ML-DFT (r2SCAN) predicts that Mg4TiAu5 (P4/mmm, #123) has a plasma frequency of 6.11 eV.